Properties predicted by machine learning (not first-principles results).

compound & space group & method & result \\
\hline
LiSbMoO6 & P-421m & ML-r2SCAN meta-GGA & electron effective mass in the ab plane 0.91 mₑ \\
K$_4$SnSiTe$_6$ & Cm & ML-HSE06 hybrid DFT & estimated smallest direct band-gap energy E$_g$,dir 1.62 eV \\